This document contains no calculations or measurements, only machine-learned estimates of what each named method would give. Some random noise has been added.

For N on As's site next to interstitial vanadium in cubic BAs (F-43m), the binding energy for neutral pair from neutral constituents (energy cost of separating the pair) at the estimated hybrid DFT (HSE06) level of theory is about 1.9 eV.
Turning to an interface holding manganese at 4.1 atoms per nm² between antimony(0001) and tantalum disilicide (10-11) (C40 type) (remark: not checked against measurements), the estimated DFT (r2SCAN) interfacial work of separation (both surfaces relaxed, impurity retained by the one that binds it more strongly) amounts to 1.3 J/m².
At the estimated DFT (r2SCAN) level, the segregation energy (best interface site versus semiconductor bulk, negative values favour pile-up) for one aluminum atom in an interstitial position where barium monosilicide meets silicon(001) (remark: an idealized interface) is -1.94 eV.
The estimated DFT (r2SCAN) functional places the bulk-to-interface segregation energy for an interface between a-Al0.6Ti0.4O1.7 and silicon(001) containing interstitial gold (remark: an idealized interface; a learned potential made the glass) at -1.8 eV.
Method: estimated hybrid DFT (HSE06); property: overall cluster binding energy (all species neutral, positive when more stable than the fully separated parts); structure: a dopant-vacancy complex of composition Zn2Sn2V in diamond-cubic Ge (Fd-3m); value: about 3.2 eV.
For gallium(010)/titanium monosilicide (001) (FeB type) with 1.1e15 atoms/cm² of carbon between film and substrate (remark: this method has passed no lab check, and failed one on pairs that react), estimated r2SCAN+rVV10 gives the relaxed interfacial work of separation as 1.7 J/m².
As for the F interstitial neighboring a substitutional F atom ($\mathrm{F_{i}}$–$\mathrm{F_{Si}}$) in silicon, the binding energy (positive if they attract) (between neutral defects) with estimated hybrid DFT (HSE06) comes out at about 3.0 eV.
Note on a complex of an oxygen vacancy and an antimony substitutional on oxygen in anatase (titania): E_b (neutral pair from neutral constituents, energy cost of separating the pair) with estimated hybrid DFT (HSE06) is 2.30 eV.
In estimated DFT (r2SCAN), the relaxed work of separation (cost per unit area of detaching the film, with the impurity on the more favourable face) associated with B-terminated hafnium diboride (0001) (aluminium diboride type) coated with cadmium(0001), with oxygen at 1/3 monolayer coverage at the boundary (remark: not checked against measurements) is 0.9 J/m².
The estimated hybrid DFT (HSE06) data give the E_bind (neutral pair from neutral constituents, energy cost of separating the pair) for a defect pair of Si-site Cd and Si-site In in zinc-blende SiGe (ordered arrangement of the alloy atoms) as about 0.2 eV.
Note on interstitial carbon attached to the dopant-decorated vacancy Al2V in Si (silicon) (remark: all defects neutral): incremental interstitial binding energy with estimated hybrid DFT (HSE06) is 5.57 eV.
